These calculated values have been blurred a little, so none is exact

formula & symmetry & system & method & remark & binding energy of the complex for N_O^4+ + Vac_O^2+ → (N_O–Vac_O)^6+ (> 0 is attractive) [eV] \\
\hline
orthorhombic HfO2 & Pca2_1, #29 & N_O-Vac_O & approximate DFT-HSE06 & N_O–v_O(+6) may not be converged; a level of N_O–v_O may be missing & -0.61 \\